Machine-learning estimates for real and hypothetical materials (not simulated directly).

Q: What does ML-r2SCAN meta-GGA give for Hf$_2$Pt$_2$SnGe (space group Pm)?
A: The effective mass (holes) is 0.64 m0.

Q: What does ML-r2SCAN meta-GGA give for Cs$_2$Bi$_2$AsPO$_9$ (space group I4$_1$md)?
A: The effective mass (holes) is 1.41 m0.

Task: estimate the ML-r2SCAN+rVV10 result for NaK$_2$PaS$_4$ (space group P2/m).
Answer: effective mass (holes) 1.87 m0

Task: estimate the ML-r2SCAN meta-GGA result for GaSbBeO$_5$ (space group C2/c).
Answer: effective mass (holes) 2.49 m0

Q: What does ML-r2SCAN+rVV10 give for Se$_{20}$H$_{22}$F$_6$Te$_2$Sb (space group P-1)?
A: The effective mass (holes) is 4.3 m0.

Task: estimate the ML-r2SCAN+rVV10 result for Ca$_3$CeTh$_2$P$_6$ (space group C2/m).
Answer: effective mass (holes) 1.14 m0

Q: What does ML-r2SCAN+rVV10 give for C$_{16}$H$_{19}$NO$_2$ (space group P2$_1$)?
A: The effective mass (holes) is 10.9 m0.

Task: estimate the ML-r2SCAN+U result for SrCaMnTiO$_6$ (space group Pma2).
Answer: effective mass (holes) 2.00 m0